# Machine-learning estimates for real and hypothetical materials

We ran ML-r2SCAN meta-GGA on NbPd$_{3}$ intermetallic (Pmmn, no. 59) and found that its solar absorptance α$_{s}$ (opaque) is 41.9 %.

We ran ML-r2SCAN meta-GGA on Mo$_{3}$Al$_{2}$Ru intermetallic (P4$_{1}$32, no. 213) and found that its solar absorptance α$_{s}$ (opaque) is 36.3 %.

We ran ML-r2SCAN meta-GGA on Sr$_{2}$Mg$_{2}$CuSi$_{2}$Ge (F$\bar{4}$3m, no. 216) and found that its solar absorptance α$_{s}$ (opaque) is 54.2 %.

When Ti$_{12}$RuCu$_{3}$ intermetallic (Pmmm, no. 47) is calculated with ML-r2SCAN meta-GGA, the solar absorptance α$_{s}$ (opaque) is 37.2 %.

When CrGa2Fe4Co3Pd4 (P-6m2) is calculated with ML-r2SCAN meta-GGA, the solar absorptance α$_{s}$ (opaque) is 37.3 %.

When LaNiIrIn$_{2}$ intermetallic (P4/nmm, no. 129) is calculated with ML-r2SCAN meta-GGA, the solar absorptance α$_{s}$ (opaque) is 40.2 %.

When Mg$_{4}$NiPt intermetallic (I422, no. 97) is calculated with ML-r2SCAN meta-GGA, the solar absorptance α$_{s}$ (opaque) is 31.9 %.

We ran ML-r2SCAN meta-GGA on Sc$_{6}$SiGe$_{2}$Se$_{3}$ (R3m, no. 160) and found that its solar absorptance α$_{s}$ (opaque) is 55.7 %.